Surrogate-model predictions

α-Co2Si(100) with a cubic CoGa(110) overlayer
functional: ML-estimated r2SCAN+rVV10
work of separation: 3.59 J/m²

tetragonal CdZnTe2(112) [zincblende (110)] with a tetragonal TaRu(101) overlayer
functional: ML-estimated r2SCAN+rVV10
remark: this method failed a lab check: work of separation
work of separation: 1.89 J/m²

hexagonal Pd2Ge(10-10) with a cubic MgAg(110) overlayer
functional: ML-estimated r2SCAN+rVV10
work of separation: 2.44 J/m²

hexagonal LaZn5(0001) with a cubic ScPd3(111) overlayer
functional: ML-estimated r2SCAN+rVV10
work of separation: 3.4 J/m²

vacancy-ordered double perovskite Cs2ZrCl6(111) with a hexagonal YGa2(0001) overlayer
functional: ML-estimated r2SCAN+rVV10
remark: this method failed a lab check: work of separation
work of separation: 0.63 J/m²

orthorhombic P(010) with a cubic PtAl(100) overlayer
functional: ML-estimated r2SCAN+rVV10
remark: this method failed a lab check: work of separation
work of separation: 1.11 J/m²

orthorhombic Rb2Se3(010) with a cubic ZnSe(100) overlayer
functional: ML-estimated r2SCAN+rVV10
work of separation: 0.57 J/m²

Ni(001) on top of bismite-structured Bi2O3(010)
functional: ML-estimated r2SCAN+rVV10
remark: this method failed a lab check: a work of adhesion's change between two substrates
work of separation: 1.34 J/m²